trigonal HfSc8NbW2C6 (space group P3m1, #156) | ML-r²SCAN | shear modulus 66 GPa
Sc17WMo3O36 (space group P1) | ML-r²SCAN | shear modulus 81 GPa
hexagonal TiVSi (space group P-62m, #189) | ML-PBEsol | shear modulus 90 GPa
trigonal NbAl3Si3O12 (space group P-31c, #163) | ML-r²SCAN | shear modulus 95 GPa
trigonal LaCaNi2As2 (space group P-3m1, #164) | ML-r²SCAN | shear modulus 45.9 GPa
monoclinic Sc4GaCl5 (space group C2/m, #12) | ML-r²SCAN | shear modulus 19.4 GPa
orthorhombic Sc3AgN (space group Pnma, #62) | ML-r²SCAN | shear modulus 59 GPa
Ni4CuPd3 (space group I4/mmm) | ML-r²SCAN | shear modulus 70 GPa
CsBa(O2)2 (space group I41/amd) | ML-r²SCAN | shear modulus 13.8 GPa
Zr4GaZnC2 (space group P-6m2) | ML-r²SCAN | shear modulus 76 GPa
trigonal Bi2SnO6 (space group P312, #149) | ML-r²SCAN | shear modulus 59 GPa
tetragonal La6Zn7Sn6Ru (space group I4mm, #107) | ML-r²SCAN | shear modulus 37.2 GPa
Mn3Zn2Ga (space group P-3m1) | ML-r²SCAN | shear modulus 48.1 GPa
monoclinic K2InGa3SeS6 (space group C2/c, #15) | ML-r2SCAN+rVV10 | shear modulus 19.1 GPa
rhombohedral NiPtCs2 (space group R-3m, #166) | ML-r²SCAN | shear modulus 5.9 GPa
trigonal Ag2Pt3TiS6 (space group P-3m1, #164) | ML-r2SCAN+rVV10 | shear modulus 22.9 GPa